ML-DFT-r2SCAN gives GaIn5AlMnSe10 (P3m1, No. 156) (at 300 K) a phonon thermal conductivity of the isotopically pure crystal of 3.11 W m-1 K-1.

ML-r2SCAN+rVV10 predicts that Y4Ge16Se15S5 (I4/mmm, No. 139) has an estimated band gap Eg of 0.17 eV.

ML-r2SCAN+rVV10 predicts that Mg0.45Si0.35Zr0.13Y0.07O1.1N0.28 glass (remark: a learned potential made the glass) has a modulus of elasticity of 123 GPa.

ML-HSE06 with spin–orbit coupling gives the interface of AlAs1−xSbx (x = 0.125) with HgxZn1−xS (x = 0.4375) grown on GaAs(110) (remark: this method failed a lab check) a conduction band offset of Hg0.4375Zn0.5625S with respect to AlAs0.875Sb0.125 of -0.81 eV.